Machine-learning estimates, not calculations

ML-r²SCAN gives Fe migration by the interstitial mechanism in HfO2 [Pca21] (polar orthorhombic, charge +3) a migration barrier of 2.94 eV.

surrogate r²SCAN gives interstitial ruthenium (Ruᵢ) diffusion in bulk 2H-Se₂W (singly positive) a migration barrier of 1.33 eV.